Values estimated by a neural network for materials that may not exist (not first-principles results):

Calculations on K2CoO2 (space group No. 14) with ML-HSE06 hybrid DFT yield an estimated electronic band gap of 3.3 eV.
Calculations on a neutral Ni vacancy in Mg6NiRh2 (space group P42/mnm) (Ni-rich) with ML-r2SCAN meta-GGA yield a defect formation energy of 0.6 eV.
With ML-r2SCAN meta-GGA, we obtain for Nb3AuC2 (space group No. 194) a direction-averaged coefficient of linear thermal expansion (CLTE) at room temperature of 7 ppm/K.
With ML-HSE06 hybrid DFT, we obtain for CaMg3Bi3 (space group No. 148) an estimated electronic band gap of 0.0 eV.